Estimates for ideal, clean interfaces

- tetragonal CrO2(101) deposited on fcc Co(100): ML-r²SCAN+rVV10 interfacial work of separation 2.69 J m-2
- orthorhombic NbB(010) deposited on orthorhombic ZnSiN2(010): ML-r²SCAN+rVV10 (remark: this method failed a lab check: work of separation) interfacial work of separation 3.11 J m-2